Within ML-r2SCAN, tetragonal NbTc7 (101) (P4/mmm) is found to have an electron work function of 4.31 eV. trigonal barium zinc oxide (P3121) was studied in ML-HSE06, where its static dielectric constant equals 13.6. the tetragonal AlGaAs2(112) [zincblende (110)]/cubic AlAs(100) heterojunction, coincidence cell 2 was studied in ML-r²SCAN+rVV10 with HSE06 band edges, where its hole barrier from AlGaAs2 into AlAs equals 0.31 eV. Within ML-HSE06, monoclinic Sb2TeGa2 (Cm) is found to have a predicted VBM–CBM gap of 0.71 eV. Within ML-r2SCAN, the (10-13) surface of Pt2Ga2Ge (P-3m1) is found to have an electron work function of 4.60 eV. hexagonal PbTiS2 (P63/mmc) was studied in ML-r2SCAN, where its shear modulus G equals 22.7 GPa. Hf4PtN2 (Cmcm) was studied in ML-HSE06, where its predicted VBM–CBM gap equals 0.00 eV. Within ML-r2SCAN, Pr2Fe5Si4 (Fmmm) is found to have a shear modulus G of 62 GPa. trigonal Ti7CrOs7Pt8 (P-3m1) was studied in ML-r2SCAN, where its predicted VBM–CBM gap equals 0.00 eV. Within ML-r2SCAN, trigonal Mg2Nb2C (P-3m1) is found to have an enthalpy of formation of -0.26 eV per atom. Within ML-r²SCAN+rVV10, the (011) surface of Ba2SiTe2Se2 (P21/m) is found to have a surface energy γ of 0.36 J/m^2. Within ML-r2SCAN, triclinic Li3Nb4O12 (P1) (remark: without LO-TO splitting) is found to have a highest phonon wavenumber at q = 0 (without LO–TO splitting) of 912 cm-1. rhombohedral MgNi6Al8 (0001) (R-3) was studied in ML-r2SCAN, where its electron work function equals 4.00 eV. Within ML-r²SCAN+rVV10, triclinic C7H6ClNO4Se (P-1) is found to have an electron effective mass of 5.3 m0. Within ML-r2SCAN, CoAlON (Pca21) is found to have an ion-clamped dielectric constant of 5.48. Within ML-r2SCAN, orthorhombic Ba6LiNb5S20 (Cmc21) is found to have a shear modulus G of 16.5 GPa.